Estimates for ideal, clean interfaces

ZrB12(100) [Fm-3m]/ZnSnF6(01-12) [R-3] junction by ML-predicted r2SCAN+rVV10 (remark: this method failed a lab check: work of separation) => work of separation W_sep 1.09 J m⁻²
Sb2Te(0001) [P-3m1]/Cu3Au(100) [Pm-3m] junction by ML-predicted r2SCAN+rVV10 => work of separation W_sep 1.47 J m⁻²
Ru(10-11) [P63/mmc]/Sr2Ge(001) [Pnma] junction by ML-predicted r2SCAN+rVV10 (remark: this method failed a lab check: work of separation) => work of separation W_sep 2.33 J m⁻²
Fm-3m Pt(110) on Pnma Ru2Si(010) by ML-predicted r2SCAN+rVV10 => work of separation W_sep 4.24 J m⁻²
CaO(100) [Fm-3m]/SrMg2Bi2(0001) [P-3m1] junction by ML-predicted r2SCAN+rVV10 => work of separation W_sep 0.84 J m⁻²
P6/mmm MgB2(10-10) on P-3m1 Sc2C(01-11) by ML-predicted r2SCAN+rVV10 => work of separation W_sep 6.1 J m⁻²
Pm-3m PrCd(111) on Fd-3m ZrMo2(111) by ML-predicted r2SCAN+rVV10 => work of separation W_sep 3.78 J m⁻²
Nd2O2Se(0001) [P-3m1]/CaZnF4(001) [I41/a] junction by ML-predicted r2SCAN+rVV10 => work of separation W_sep 1.17 J m⁻²
P4/nmm ZrS(001) on Imm2 Cu2GeTe3(121) by ML-predicted r2SCAN+rVV10 => work of separation W_sep 0.7 J m⁻²
Fd-3m YNi2(111) on Pm-3m YZn(111) by ML-predicted r2SCAN+rVV10 => work of separation W_sep 3.34 J m⁻²
R32 Ni3Se2(10-11) on F-43m BeTe(110) by ML-predicted r2SCAN+rVV10 (remark: this method failed a lab check: work of separation) => work of separation W_sep 0.37 J m⁻²
Gd2BiO2(101) [I4/mmm]/PbI2(0001) [P63mc] [4H polytype] junction by ML-predicted r2SCAN+rVV10 (remark: this method failed a lab check: work of separation) => work of separation W_sep 0.31 J m⁻²